{"formula": "V₂CH₂", "sg": "P3̄m1", "xc": "ML-DFT (r2SCAN)", "electrical resistivity at 300 K [uOhm cm]": 13}
{"formula": "MgSn2O5", "sg": "P-1", "case": "Sn on Mg's site, in the growth that favours it most", "xc": "ML-r²SCAN with HSE06 band edges", "remark": "further charges may be stable", "formation energy with the Fermi level at midgap [eV]": -1.7}
{"formula": "V₆Mo₉P₂O₄₇", "sg": "P1", "case": "single V ↔ Mo site swap, charge: 0", "xc": "ML-DFT (r2SCAN)", "energy required to interchange two atoms on nearby lattice sites [eV]": 0.1}
{"formula": "CdSiN₂", "sg": "I4̄2d", "xc": "ML-DFT (r2SCAN)", "remark": "without LO-TO splitting", "highest Γ-point phonon frequency [cm^-1]": 892}
{"formula": "In3Sn3RuSi2AsO8", "sg": "R3m", "xc": "ML-DFT (r2SCAN)", "B0 [GPa]": 77}
{"formula": "a-MgWGaOx (Mg:W:Ga = 74:18:8)", "xc": "ML-r²SCAN+rVV10", "remark": "a learned potential made the glass", "Young's modulus of elasticity [GPa]": 104}
{"formula": "Si₃PH₉", "sg": "P2₁/c", "xc": "ML-r²SCAN+rVV10", "G [GPa]": 4.5}
{"formula": "Y₈HfN₈F₂", "sg": "C2/m", "xc": "ML-r²SCAN+rVV10", "remark": "without LO-TO splitting", "highest Γ-point phonon frequency [cm^-1]": 595}
{"formula": "Sr₂CoTeO₆", "sg": "P1̄", "xc": "ML-r²SCAN+U", "remark": "without LO-TO splitting", "highest Γ-point phonon frequency [cm^-1]": 746}
{"formula": "LaGaN", "sg": "R3̄m", "xc": "ML-DFT (r2SCAN)", "B0 [GPa]": 97}
{"formula": "Rb2GeO3", "sg": "P21/c", "case": "(100) surface, from the bulk band edges", "xc": "ML-DFT (r2SCAN)", "valence band maximum below the vacuum level [eV]": 4.1}
{"formula": "(1 0 2)-oriented YOBr surface", "sg": "P4/nmm", "xc": "ML-DFT (r2SCAN)", "valence band maximum below the vacuum level [eV]": 6.2}
{"formula": "(2 0 1)-oriented Cu₁₅SrO₄F₂₄ surface", "sg": "Cm", "xc": "ML-DFT (r2SCAN)", "surface energy σ [J/m²]": 0.5}
{"formula": "Ag₂NiGeS₄", "sg": "P1", "xc": "ML-r²SCAN+rVV10", "G [GPa]": 17}
{"formula": "a-HfCaSiBaOx (Hf:Ca:Si:Ba = 61:19:10:10)", "xc": "ML-DFT (r2SCAN)", "remark": "a learned potential made the glass", "static dielectric constant": 15}
{"formula": "Mg2Cu3Ga", "sg": "P63/mmc", "case": "(0001) surface", "xc": "ML-RPBE", "ΔE_ads(CO) at the RPBE level [eV]": -0.6}
{"formula": "(1 1 0)-oriented Ca₅CdNiSe₇ surface", "sg": "Pm3̄m", "xc": "ML-DFT (r2SCAN)", "surface energy σ [J/m²]": 0.6}
{"formula": "(1 0 0)-oriented Ca₂CrNbO₆ surface", "sg": "Cc", "case": "from the bulk band edges", "xc": "ML-hybrid DFT (HSE06)", "valence band maximum below the vacuum level [eV]": 6.3}
{"formula": "SbV on amorphous HfSiO4", "xc": "ML-DFT (r2SCAN)", "remark": "a learned potential made the glass", "W_sep (unrelaxed) [J/m²]": 0.2}
{"formula": "monolayer MoSSe (S side down) on Mg(10-10)", "xc": "ML-r²SCAN+rVV10 with HSE06 band edges", "remark": "this method failed a lab check", "Schottky barrier height for electrons [eV]": 0.3}
{"formula": "Y₂WO₂", "sg": "Pca2₁", "xc": "ML-r²SCAN, from the Fermi surface", "average plasma frequency ωp [eV]": 2.7}
{"formula": "InSe(0001) [P6₃/mmc] with an orthorhombic PtGe(101) overlayer", "xc": "ML-r²SCAN+rVV10", "remark": "this method failed a lab check", "work per unit area to separate the interface into two free surfaces [J/m²]": 0.5}
{"formula": "Ba₂Ag₂P₃", "sg": "C2/m", "xc": "ML-hybrid DFT (HSE06)", "estimated band gap [eV]": 0.0}
{"formula": "LaPr₂GaO₆", "sg": "Pnma", "xc": "ML-r²SCAN+rVV10", "B0 [GPa]": 155}